Surrogate-model predictions for possibly hypothetical materials (not first-principles results):

compound & functional & remark & n-type Schottky barrier [eV] \\
\hline
YPt2/c-BN (110) & ML-r²SCAN with HSE06 band edges & this method failed a lab check & 2.53 \\
CaBi2/aluminum antimonide (001) & ML-r²SCAN with HSE06 band edges & this method failed a lab check & 0.76 \\
tantalum monoboride/silicon (110), with Li segregation & ML-r²SCAN with HSE06 band edges & this method failed a lab check & 0.39 \\
Nb3Pt/InAlAs2 (110) & ML-r²SCAN with HSE06 band edges & this method failed a lab check & 0.48 \\
Y5Ge3/silicon (110) & ML-r²SCAN with HSE06 band edges & this method failed a lab check & 0.32 \\
La3In/zinc sulfide (001) & ML-r²SCAN with HSE06 band edges & this method failed a lab check & 0.65 \\
V2Ga5 on c-BN(001) & ML-r²SCAN with HSE06 band edges & this method failed a lab check & 3.06 \\
pentatitanium trisilicide/β-Ga2O3 (010) & ML-r²SCAN with HSE06 band edges & this method failed a lab check & 0.17 \\
ScRh/gallium nitride (10-10) & ML-r²SCAN with HSE06 band edges & this method failed a lab check & 0.63 \\
Zr3Si2 on ZnO(10-10) & ML-r²SCAN with HSE06 band edges & this method failed a lab check & -0.20 \\
scandium phosphide/4H-SiC (000-1) & ML-r²SCAN with HSE06 band edges & this method failed a lab check & 2.12 \\
YNi3 on 6H-SiC(000-1) & ML-r²SCAN with HSE06 band edges & this method failed a lab check & 1.15 \\
YTe on ZnS(001) & ML-r²SCAN with HSE06 band edges & this method failed a lab check & 0.84 \\
V3Rh/4H-SiC (0001) & ML-r²SCAN with HSE06 band edges & this method failed a lab check & 1.09 \\
titanium monoboride/AlGaN2 (10-10) & ML-r²SCAN with HSE06 band edges & this method failed a lab check & 1.51 \\
AuGa2/cadmium telluride (110) & ML-r²SCAN with HSE06 band edges & this method failed a lab check & 0.26 \\